Estimated by a model fitted to DFT

ML-predicted HSE gives substitutional F on the O site neighboring substitutional W on the Zr site in monoclinic ZrO2 (P21/c, monoclinic) (remark: shallow levels aren't counted) a transition level below conduction band (+3/+2) of 2.47 eV.
estimated HSE predicts that the Be interstitial neighboring the Mn interstitial in m-HfO2 (remark: shallow levels aren't counted) has a transition level below conduction band (+3/+2) of 2.72 eV.